At the ML-r2SCAN level, monoclinic BaCd2GaAs7 in C2 (for T = 300 K) shows a lattice thermal conductivity (c) of 1.34 W/(m K). At the ML-r2SCAN+rVV10 level, tetragonal CsMgSb in P4/nmm (for T = 300 K) shows a lattice thermal conductivity (c) of 0.97 W/(m K). At the ML-r2SCAN+U level, monoclinic CuFeInO4 in P2_1/m (for T = 300 K) shows a lattice thermal conductivity (c) of 7.2 W/(m K). According to ML-r2SCAN, tetragonal KCsGdNbO5 in P4/nmm (for T = 300 K) has a lattice thermal conductivity (c) of 1.02 W/(m K). At the ML-r2SCAN level, monoclinic Ba2CuPS in P2_1/m (for T = 300 K) shows a lattice thermal conductivity (c) of 1.94 W/(m K). According to ML-r2SCAN, KGaTe2 in R-3m (at 300 K) has a lattice thermal conductivity (c) of 0.83 W/(m K). According to ML-r2SCAN, monoclinic Sr3Se2S in Cc (for T = 300 K) has a lattice thermal conductivity (c) of 2.93 W/(m K). According to ML-r2SCAN, tetragonal Mg3BeS4 in I-42m (for T = 300 K) has a lattice thermal conductivity (c) of 22.2 W/(m K). At the ML-r2SCAN+U level, BiFeLu2O6 in Cm (at 300 K) shows a lattice thermal conductivity (c) of 3.43 W/(m K). At the ML-r2SCAN level, orthorhombic CaSnS3 in Cmcm (for T = 300 K) shows a lattice thermal conductivity (c) of 3.9 W/(m K). At the ML-r2SCAN level, orthorhombic MgPt3O6 in Cmmm (for T = 300 K) shows a lattice thermal conductivity (c) of 39 W/(m K). At the ML-r2SCAN+U level, BaCo3(P2O7)2 in P21/c (at 300 K) shows a lattice thermal conductivity (c) of 2.84 W/(m K). According to ML-r2SCAN, orthorhombic ScSnO(AsO3) in Pnma (for T = 300 K) has a lattice thermal conductivity (c) of 2.86 W/(m K). At the ML-r2SCAN level, tetragonal ordered Cd0.75Hg0.25Se in I-42m (for T = 300 K) shows a lattice thermal conductivity (c) of 0.94 W/(m K). At the ML-r2SCAN level, tetragonal CdAu2F8 in P-4m2 (for T = 300 K) shows a lattice thermal conductivity (c) of 1.27 W/(m K). According to ML-r2SCAN, tetragonal Gd2Si2O7 in P4_12_12 (for T = 300 K) has a lattice thermal conductivity (c) of 4.4 W/(m K). According to ML-r2SCAN, monoclinic Na2Li3AgIr6O12 in P2_1 (for T = 300 K) has a lattice thermal conductivity (c) of 3.6 W/(m K). According to ML-r2SCAN, monoclinic Ca7NdB4IO14 in C2/c (for T = 300 K) has a lattice thermal conductivity (c) of 1.37 W/(m K). At the ML-r2SCAN level, trigonal ScZn8Ga3Ni2O16 in P3m1 (for T = 300 K) shows a lattice thermal conductivity (c) of 12.5 W/(m K). According to ML-r2SCAN+U, rhombohedral BiFeAl2O6 in R3 (for T = 300 K) has a lattice thermal conductivity (c) of 5.6 W/(m K). At the ML-r2SCAN level, monoclinic Nd3YSc4O12 in Pm (for T = 300 K) shows a lattice thermal conductivity (c) of 4.1 W/(m K). At the ML-r2SCAN+U level, monoclinic CrH2F2 in P2_1/m (for T = 300 K) shows a lattice thermal conductivity (c) of 3.52 W/(m K). According to ML-r2SCAN+U, NiUO4 in Imma (at 300 K) has a lattice thermal conductivity (c) of 5.2 W/(m K). According to ML-r2SCAN, orthorhombic MgTa3Si4N11 in Aem2 (for T = 300 K) has a lattice thermal conductivity (c) of 11.9 W/(m K).